Estimates for ideal, clean interfaces

compound; theory; remark; interface separation energy [J/m^2]
cubic LaP (100) deposited on cubic CdS (100); surrogate r²SCAN+rVV10; -; 1.16
B2 TbZn (110) deposited on monoclinic AlNbO4 (001); surrogate r²SCAN+rVV10; this method failed a lab check: work of separation; 1.34